Machine-learning estimates, not calculations

| Formula | Case | Theory | Result |
|---|---|---|---|
| 4H-SiC | nearest-neighbor pair of substitutional nitrogen on the carbon sublattice and a Lu_Si substitution | surrogate HSE06 | binding energy with pair and constituents neutral 3.91 eV |
| monoclinic ZrO2 | K on Zr's site next to interstitial Ni | estimated HSE06 | binding energy (positive if they attract) (K_Zr(-3) + Ni_i(+2) → K_Zr–Ni_i(-1)) 1.89 eV |
| diamond | substitutional Ti on the C site as a nearest neighbour of the K interstitial | ML-predicted HSE06 | association energy for Ti_C(-1) + K_i(+1) + e⁻ → Ti_C–K_i(-1) 2.14 eV |
| 2H-WSe2 | 1NN complex of N at a site normally held by Se with substitutional P on the Se site | ML-estimated HSE06 | association energy for N_Se(0) + P_Se(-1) → N_Se–P_Se(-1) 0.05 eV |